Estimated by a model fitted to DFT

{"formula": "GaP", "sg": "F-43m", "case": "substitutional O on the P sublattice diffusing with a P vacancy, q = -2, zinc-blende", "xc": "surrogate HSE06", "diffusion barrier [eV]": 2.88}
{"formula": "monoclinic HfO2", "case": "Se on O's site next to interstitial Be", "xc": "ML-HSE06", "remark": "shallow levels aren't counted", "transition level below conduction band (+2/0) [eV]": 1.44}
{"formula": "3C-SiC", "case": "vacancy on the Si sublattice in the first coordination shell of P occupying one Si site", "xc": "estimated HSE06", "neutral-state association energy [eV]": 1.54}
{"formula": "β-Ga2O3", "case": "V_Ga vacancy paired with a Be_i interstitial", "xc": "surrogate HSE06", "remark": "shallow levels aren't counted", "transition level above valence band (+2/+1) [eV]": 0.77}
{"formula": "Hf0.5Zr0.5O2 in hafnia's polar orthorhombic form, with Hf and Zr in alternate (001) planes", "case": "1NN complex of one B atom in place of a host Zr atom with W substituting for Hf", "xc": "estimated HSE06", "remark": "shallow levels aren't counted", "+4/+3 level, VBM-referenced [eV]": 0.24}
{"formula": "Si2N2O", "case": "mobile interstitial Cr in charge state +3, orthorhombic", "xc": "ML-HSE06", "rate-limiting migration barrier [eV]": 0.73}
{"formula": "silicon", "case": "nearest-neighbour pair of Ag occupying one Si site and Fe at an interstitial site", "xc": "ML-predicted HSE06", "remark": "shallow levels aren't counted", "transition level below conduction band (+1/0) [eV]": 0.61}
{"formula": "zircon-type ZrSiO4", "case": "F_O-Sn_Si complex", "xc": "ML-estimated HSE06", "binding energy (attraction positive) for F_O(+1) + Sn_Si(0) → F_O–Sn_Si(+1) [eV]": 0.31}
{"formula": "C", "sg": "Fd-3m", "case": "Be occupying one C site next to I occupying one C site", "xc": "surrogate HSE06", "binding energy with the Fermi level at the valence band's top [eV]": 4.06}
{"formula": "zinc-blende ZnS", "case": "Ge atom at an interstitial site carrying total charge +2", "xc": "ML-predicted r2SCAN", "migration barrier [eV]": 0.85}
{"formula": "hexagonal La2O3", "sg": "P-3m1", "case": "N on O's site next to interstitial vanadium (V, which isn't a vacancy)", "xc": "ML-hybrid DFT (HSE06)", "pairing energy for (N_O–vanadium_i)⁰ from N_O¹⁻ + vanadium_i¹⁺ (positive if bound) [eV]": 0.81}
{"formula": "wurtzite GaN", "case": "B on Ga's site next to Zr on Ga's site", "xc": "surrogate HSE06", "charge-neutral pair binding energy [eV]": 0.16}